Q: What does ML-HSE06 give for Fe on Ag's site in BaYAgTe3 (Cmcm) (remark: further charges may be stable)?
A: The trap level Et − Ev (+1/0) is 0.7 eV.

Q: What does ML-DD-RSH-CAM give for interstitial Ti in In2Ti2S7 (C2/m) (remark: further charges may be stable)?
A: The trap level Et − Ev (+1/0) is 1.9 eV.

Task: estimate the ML-r2SCAN with HSE06 band edges result for As on Al's site in GaAl3As4 (P-43m) (remark: further charges may be stable).
Answer: trap level Et − Ev (+1/0) 1.1 eV

Q: What does ML-r2SCAN with HSE06 band edges give for F substituting for O (F_{O}) in Cu2ScGaO4 (P-3m1, #164) (remark: further charges may be stable)?
A: The trap level Et − Ev (+1/0) is 2.4 eV.